Estimates for ideal, clean interfaces

When Pnnm Pd2B(101) on P42/mnm TaO2(100) is calculated with ML-estimated r2SCAN+rVV10, the work of separation is 1.5 J/m².

When ThRh3(100) [Pm-3m] on top of WSi2(001) [I4/mmm] is calculated with ML-estimated r2SCAN+rVV10, the work of separation is 5.6 J/m².

We ran ML-estimated r2SCAN+rVV10 on Pm-3m YZn(100) on Pnma Co2Si(100) and found that its work of separation is 4.4 J/m².

When CuAu3(111) [Pm-3m] on top of TmIn3(111) [Pm-3m] is calculated with ML-estimated r2SCAN+rVV10, the work of separation is 2.2 J/m².

When Zr2InN(0001) [P6_3/mmc] on top of CuAl2(110) [I4/mcm] is calculated with ML-estimated r2SCAN+rVV10, the work of separation is 3.5 J/m².

When NbN(10-12) [P-6m2] on top of ScPtSb(110) [F-43m] is calculated with ML-estimated r2SCAN+rVV10 (remark: this method failed a lab check: work of separation), the work of separation is 2.7 J/m².

When Pt3Ge2(100) [Pnma] on top of BaO2H2(001) [P2_1/c] is calculated with ML-estimated r2SCAN+rVV10 (remark: this method failed a lab check: work of separation), the work of separation is 0.9 J/m².

We ran ML-estimated r2SCAN+rVV10 on Cr3Si(111) [Pm-3n] on top of YbIn(111) [Pm-3m] and found that its work of separation is 2.9 J/m².

When Ti3SiC2(0001) [P6_3/mmc] on top of LaH2(111) [Fm-3m] is calculated with ML-estimated r2SCAN+rVV10, the work of separation is 2.6 J/m².

When Nb3Au(111) [Pm-3n] on top of HgIn(10-14) [R-3m] is calculated with ML-estimated r2SCAN+rVV10, the work of separation is 2.7 J/m².

When MgTe2(100) [Pa-3] on top of BaTiF6(10-10) [R-3m] is calculated with ML-estimated r2SCAN+rVV10, the work of separation is 0.4 J/m².

When HfB12(100) [Fm-3m] on top of Y3TaO7(010) [C222_1] is calculated with ML-estimated r2SCAN+rVV10 (remark: this method failed a lab check: work of separation), the work of separation is 1.7 J/m².